Task: estimate the ML-r2SCAN meta-GGA result for CuFe3Sr4 (Pmm2, #25).
Answer: dielectric loss factor ε″ at 633 nm wavelength 12